Estimates, from a fitted model

# ML-estimated heat of formation [eV/atom]; ML-estimated atomic volume Ω [Å³]
In3Nb, -0.09, 20.9
HfZn, -0.29, 18.08
CoGa2, -0.26, 14.31
O3Al, -2.08, 9.31
Al6Ba4SO16, -3.25, 16.21
Mg2Ge2O4 [P2_1/c, monoclinic], -2.20, 13.67
Hf0.0291Zr0.9409Se2, -1.51, 25.1
Ba3Si7N4O11, -2.79, 13.75